A fitted model's guesses for possibly hypothetical materials.

Li6Cd5SnSb4 (I-4) | ML-r2SCAN | directionally averaged lattice thermal conductivity κ_l at 300 K for a monoisotopic composition (Peierls–Boltzmann equation, r2SCAN) 1.5 W/m·K
Cs2NaRhF6 (R-3m), at 300 K | ML-r2SCAN+U | isotopically pure lattice thermal conductivity 1.3 W/m·K